# Machine-learning estimates

With ML-r²SCAN+U, we obtain for CaMnO6Ti2 [No. 15] (at 300 K) an isotopically pure lattice thermal conductivity of 5 W/(m K).
Calculations on AlF6InSn [No. 8] with ML-r2SCAN yield a mean lattice thermal conductivity with one isotope of each element at 300 K by the Boltzmann equation in r2SCAN of 0.8 W/(m K).
Calculations on AsBaClSr [No. 166] (at 300 K) with ML-r²SCAN+rVV10 yield an isotopically pure lattice thermal conductivity of 2.1 W/(m K).
Calculations on Ag2Ga2S3Te [No. 5] with ML-r2SCAN yield a mean lattice thermal conductivity with one isotope of each element at 300 K by the Boltzmann equation in r2SCAN of 0.7 W/(m K).
Calculations on H8K5Rb3 [No. 166] (at 300 K) with ML-r2SCAN yield an isotopically pure lattice thermal conductivity of 2.0 W/(m K).
Calculations on YCuS2 [Pnma] (at 300 K) with ML-r2SCAN yield an isotopically pure lattice thermal conductivity of 1.8 W/(m K).
With ML-r2SCAN, we obtain for PbGeO4 [I41/amd] a mean lattice thermal conductivity with one isotope of each element at 300 K by the Boltzmann equation in r2SCAN of 5 W/(m K).
With ML-r²SCAN+rVV10, we obtain for Ba2HOCl [Fmm2] (at 300 K) an isotopically pure lattice thermal conductivity of 2.8 W/(m K).
Calculations on HfO8Sn3 [No. 31] with ML-r2SCAN yield a mean lattice thermal conductivity with one isotope of each element at 300 K by the Boltzmann equation in r2SCAN of 27 W/(m K).
With ML-r²SCAN+rVV10, we obtain for Rb12Hg3MoWSe10O3 [P2221] (at 300 K) an isotopically pure lattice thermal conductivity of 0.32 W/(m K).
With ML-r2SCAN, we obtain for S4Sb2Te [No. 87] a mean lattice thermal conductivity with one isotope of each element at 300 K by the Boltzmann equation in r2SCAN of 1.3 W/(m K).
With ML-r²SCAN+rVV10, we obtain for Cd4CsP3 [No. 123] a mean lattice thermal conductivity with one isotope of each element at 300 K by the Boltzmann equation in r2SCAN of 1.4 W/(m K).
With ML-r²SCAN+rVV10, we obtain for Be4PoTe3 [No. 160] (at 300 K) an isotopically pure lattice thermal conductivity of 58 W/(m K).
Calculations on As2Ba6Dy8O31V4 [No. 155] (at 300 K) with ML-r2SCAN yield an isotopically pure lattice thermal conductivity of 1.1 W/(m K).
With ML-r2SCAN, we obtain for Al3InLaO12Pr3 [No. 6] a mean lattice thermal conductivity with one isotope of each element at 300 K by the Boltzmann equation in r2SCAN of 5 W/(m K).
Calculations on Hf2TiSnPb2S9 [P321] with ML-r2SCAN yield a mean lattice thermal conductivity with one isotope of each element at 300 K by the Boltzmann equation in r2SCAN of 0.7 W/(m K).
With ML-r2SCAN, we obtain for AsGePZn [No. 9] a mean lattice thermal conductivity with one isotope of each element at 300 K by the Boltzmann equation in r2SCAN of 24 W/(m K).
Calculations on LaCu2O4 [C2/c] (at 300 K) with ML-r2SCAN yield an isotopically pure lattice thermal conductivity of 12 W/(m K).
Calculations on Mg2BiO2(ScO3) [P21] (temperature: 300) with ML-r2SCAN yield a mean lattice thermal conductivity with one isotope of each element at 300 K by the Boltzmann equation in r2SCAN of 5 W/(m K).
Calculations on C6H6N2O4S [No. 4] (at 300 K) with ML-r2SCAN yield an isotopically pure lattice thermal conductivity of 1.5 W/(m K).
With ML-r2SCAN, we obtain for O4SbYb [No. 141] (at 300 K) an isotopically pure lattice thermal conductivity of 6 W/(m K).
With ML-r2SCAN, we obtain for O9Rh4Sc2 [No. 165] (temperature: 300) a mean lattice thermal conductivity with one isotope of each element at 300 K by the Boltzmann equation in r2SCAN of 22 W/(m K).
With ML-r2SCAN, we obtain for Bi2O6S [No. 36] a mean lattice thermal conductivity with one isotope of each element at 300 K by the Boltzmann equation in r2SCAN of 1.3 W/(m K).
Calculations on MoO6Sr3Y [No. 167] with ML-r2SCAN yield a mean lattice thermal conductivity with one isotope of each element at 300 K by the Boltzmann equation in r2SCAN of 5 W/(m K).